However they are worded, all statements below give machine-learned estimates of the named method's results, not calculations or measurements. Some random noise has been added.

With exchange and correlation described by ML-predicted DFT-r2SCAN, the work of adhesion (energy per area to part the interface into relaxed surfaces, leaving the impurity where the energy is lower) for Rh (001) bonded to IrO2 (100) with a sheet density of 7.1e14 N atoms per cm² in between (remark: not checked against measurements) is 1.6 J/m^2.
Here the complex binding energy for neutral pair from neutral constituents (positive = bound) for interstitial Pd next to a substitutional Cl impurity at the O site (Pd_{i}–Cl_{O}) in sinoite (Si2N2O) is given by ML-predicted DFT-HSE06 as 0.4 eV.
Modelling C occupying one Si site where Ca meets Si (110) (remark: an idealized interface) with ML-predicted DFT-r2SCAN, one finds that the interface segregation energy is -1.2 eV.
For substitutional Ga at the interface between WGe2 and Si (100) (remark: an idealized interface), we find the ML-predicted DFT-r2SCAN bulk-to-interface transfer energy (dopant energy at the best interface site minus that in the semiconductor) to be about -1.1 eV.
Next is the TiN (001)-on-Mo2C (111) interface carrying an amount of S equivalent to 1/3 ML (remark: not checked against measurements), where ML-predicted DFT-r2SCAN puts the separation energy per unit area (after relaxation, impurity kept on the side that minimizes the energy) at about 0.86 J/m^2.
With the ML-predicted DFT-HSE06 functional, the association energy for neutral defects (isolated defects minus complex) for a Ca substitutional on B adjacent to a Ge substitutional on B in zinc-blende BN works out to 3.9 eV.
The ML-predicted DFT-r2SCAN functional places the segregation energy (final minus initial energy as the dopant leaves the semiconductor interior for the best interface site) for interstitial Na at the buried interface of Pd3Sn (relaxed from COD 9004160)-covered SiGe (100) (remark: an idealized interface) at -0.86 eV.
Checked the ML-predicted DFT-HSE06 binding energy E_b (positive means attraction) for neutral pair from neutral constituents for the (Co_Ge + Ni_i) complex in diamond-cubic germanium (Fd-3m) and got 1.8 eV.
ML-predicted DFT-HSE06 complex binding energy for neutral defects (> 0 is attractive) for a complex of Bi substituting for Hf and Ge substituting for Hf in zircon-type HfSiO4: 0.7 eV.
What does ML-predicted DFT-HSE06 give for the overall cluster binding energy (all species neutral, positive when more stable than the fully separated parts) of a vacancy decorated with one Sn and one C on adjacent substitutional sites in diamond-cubic germanium (#227)? 1.0 eV.
The ML-predicted DFT-r2SCAN value of the best-site segregation energy (interface minus semiconductor interior) for an extra Nb atom between lattice sites at the junction of Ga and Si (110) (remark: an idealized interface) is -2.43 eV.
With the ML-predicted DFT-HSE06 functional, the pairing energy (positive means attraction) for neutral defects for a Pt_La-Zn_i pair in hexagonal lanthanum oxide works out to about 2.9 eV.
The work of separation after relaxation for a layer of Sb (0001) on a substrate of WO2 (111) with Cl at 4.6 atoms per nm² sandwiched between them (remark: this method has passed no lab check, and failed one on pairs that react), according to ML-predicted r2SCAN+rVV10, is 0.60 J/m^2.
Using ML-predicted DFT-HSE06, we find that the binding energy (positive if they attract) (between neutral defects) for Sb_O-Ag_i in α-SnO (P4/nmm) is 0.66 eV.
The entry for the Ti-Ti pair (TiSi–TiSi) in diamond cubic silicon records the ML-predicted DFT-HSE06 complex binding energy for neutral defects (> 0 is attractive) as about 2.0 eV.
As for bismuth substituting for germanium neighboring copper substituting for silicon in zinc-blende SiGe (long-range-ordered alloy), the binding energy (positive if they attract) (between neutral defects) with ML-predicted DFT-HSE06 comes out at 1.8 eV.
